Output of a DFT surrogate (not simulated directly)

ML-r²SCAN run on AlAgBi2 [P4mm] finished: resistivity ρ at 300 K = 24.1 micro-ohm cm